A fitted model's guesses for possibly hypothetical materials (not first-principles results)

[ML-HSE06+SOC] In0.875Ga0.125As/Hg0.5Zn0.5Se on In0.125Al0.875Sb(001) (remark: this method failed a lab check): hole barrier from the first layer into the second = 0.32 eV
[ML-HSE06+SOC] InAlP (In fraction 0.5)/GaPSb (Sb fraction 0.3125) interface, strained to InP (001) (remark: this method failed a lab check): hole barrier from the first layer into the second = -0.82 eV
[ML-HSE06+SOC] Si/Si0.1875Ge0.75Sn0.0625 on Si0.9375Ge0.0625(001) (remark: this method failed a lab check): hole barrier from the first layer into the second = -0.97 eV
[ML-HSE06+SOC] GaSb/InAsP (P fraction 0.1875) interface, strained to InP (110) (remark: this method failed a lab check): hole barrier from the first layer into the second = 0.79 eV
[ML-HSE06+SOC] AlAs0.875Sb0.125/In0.0625Al0.9375P on Zn0.625Mg0.375Se(001) (remark: this method failed a lab check): hole barrier from the first layer into the second = 0.50 eV
[ML-HSE06+SOC] In₀.₅₆₂₅Al₀.₁₂₅Ga₀.₃₁₂₅As/InAlP (In fraction 0.875) interface, strained to Ge (001) (remark: this method failed a lab check): hole barrier from the first layer into the second = 0.53 eV
[ML-HSE06+SOC] Si/Si0.34375Ge0.65625 on Ge(110) (remark: this method failed a lab check): hole barrier from the first layer into the second = -0.35 eV
[ML-HSE06+SOC] CdMgTe (Cd fraction 0.3125)/MgTe interface, strained to CdTe (001) (remark: this method failed a lab check): hole barrier from the first layer into the second = 0.23 eV
[ML-HSE06+SOC] In0.625Al0.0625Ga0.3125As0.625P0.375/Al0.1875Ga0.8125Sb on InP0.5Sb0.5(001) (remark: this method failed a lab check): hole barrier from the first layer into the second = -0.39 eV
[ML-HSE06+SOC] SiSn (Sn fraction 0.53125)/Si interface, strained to Si (001) (remark: this method failed a lab check): hole barrier from the first layer into the second = 1.00 eV
[ML-HSE06+SOC] InGaAs (In fraction 0.8125)/In₀.₃₇₅Al₀.₁₂₅Ga₀.₅As interface, strained to InP (001) (remark: this method failed a lab check): hole barrier from the first layer into the second = 0.11 eV
[ML-HSE06+SOC] In0.8125Al0.1875As/In0.25Al0.75As0.375P0.625 on AlAs(001) (remark: this method failed a lab check): hole barrier from the first layer into the second = 0.80 eV